Co(0001)/GaN(10−10) / ML-r2SCAN+rVV10 with HSE06 band edges / n-type barrier height: 1.33 eV
Tl(0001) on YAlO3(001) (orthorhombic perovskite structure) / ML-r2SCAN+rVV10 with HSE06 band edges / n-type barrier height: 3.27 eV
Cd(0001) on Sc2Si2O7(110) (thortveitite structure) / ML-r2SCAN+rVV10 with HSE06 band edges / n-type barrier height: 1.62 eV
Ba(110)/Sc$_2$O$_3$(110) / ML-r2SCAN+rVV10 with HSE06 band edges / n-type barrier height: 1.02 eV
Cu(111)/MgAl$_2$O$_4$(001) / ML-r2SCAN+rVV10 with HSE06 band edges / n-type barrier height: 3.35 eV
Sn(100)/LaAlO$_3$(10−14) / ML-r2SCAN+rVV10 with HSE06 band edges / n-type barrier height: 1.38 eV
Li(110)/corundum-type Al$_2$O$_3$(11−20) / ML-r2SCAN+rVV10 with HSE06 band edges / n-type barrier height: 2.28 eV
Sc(0001)/Ca-terminated CaSnO$_3$(010) / ML-r2SCAN+rVV10 with HSE06 band edges / n-type barrier height: -0.11 eV
W(110)/ZrSiO$_4$(101) / ML-r2SCAN+rVV10 with HSE06 band edges / n-type barrier height: 2.25 eV
Ir(111) on Sr-ended SrSnO3(010) (orthorhombic perovskite structure) / ML-r2SCAN+rVV10 with HSE06 band edges / n-type barrier height: 0.92 eV
Ga(010) on AlF3(11−20) (rhombohedral trifluoride structure) / ML-r2SCAN+rVV10 with HSE06 band edges / n-type barrier height: 2.17 eV
V(110)/SrF$_2$(111) / ML-r2SCAN+rVV10 with HSE06 band edges / n-type barrier height: 2.35 eV
Cu(111)/LaOBr(001) / ML-r2SCAN+rVV10 with HSE06 band edges / n-type barrier height: 1.54 eV
Cu3Au(111) on PbF2(110) (fluorite structure) / ML-r2SCAN+rVV10 with HSE06 band edges / n-type barrier height: 2.53 eV
Cd(0001)/LaAlO$_3$(10−10) / ML-r2SCAN+rVV10 with HSE06 band edges / n-type barrier height: 1.48 eV
Pt(001)/ZnWO$_4$(010) / ML-r2SCAN+rVV10 with HSE06 band edges / n-type barrier height: 1.19 eV
Pt$_3$Sn(111)/LaGaO$_3$(120) / ML-r2SCAN+rVV10 with HSE06 band edges / n-type barrier height: 2.89 eV
Ru(0001)/brookite-type TiO$_2$(001) / ML-r2SCAN+rVV10 with HSE06 band edges / n-type barrier height: 0.75 eV
Mo(110)/zinc blende-type SiC(110) / ML-r2SCAN+rVV10 with HSE06 band edges / n-type barrier height: 0.55 eV
AgMg(110) on Si3N4(0001) (β-silicon nitride structure) / ML-r2SCAN+rVV10 with HSE06 band edges / n-type barrier height: 3.55 eV
Cr(110)/CeO$_2$(110) / ML-r2SCAN+rVV10 with HSE06 band edges / n-type barrier height: 0.51 eV
Pt$_3$Sn(111)/ThO$_2$(110) / ML-r2SCAN+rVV10 with HSE06 band edges / n-type barrier height: 3.74 eV
Ag(001)/zinc blende-type SiC(110) / ML-r2SCAN+rVV10 with HSE06 band edges / n-type barrier height: 0.58 eV
Mo(110)/SrF$_2$(110) / ML-r2SCAN+rVV10 with HSE06 band edges / n-type barrier height: 3.02 eV
Au(001)/MgF$_2$(101) / ML-r2SCAN+rVV10 with HSE06 band edges / n-type barrier height: 3.82 eV
Sr(001)/Ta$_3$N$_5$(110) / ML-r2SCAN+rVV10 with HSE06 band edges / n-type barrier height: 0.08 eV
W(110) on MgGa2O4(001) (spinel structure) / ML-r2SCAN+rVV10 with HSE06 band edges / n-type barrier height: 1.22 eV
Pt(001)/YOF(0001) / ML-r2SCAN+rVV10 with HSE06 band edges / n-type barrier height: 4.26 eV
Zr(0001)/BaWO$_4$(101) / ML-r2SCAN+rVV10 with HSE06 band edges / n-type barrier height: 1.20 eV
Bi(0001) on CaCO3(10−14) (calcite structure) / ML-r2SCAN+rVV10 with HSE06 band edges / n-type barrier height: 3.75 eV
Ni(111)/Sr$_2$TiO$_4$(001) / ML-r2SCAN+rVV10 with HSE06 band edges / n-type barrier height: 0.77 eV
TiAl(101)/Nb$_2$O$_5$(100) / ML-r2SCAN+rVV10 with HSE06 band edges / n-type barrier height: 0.33 eV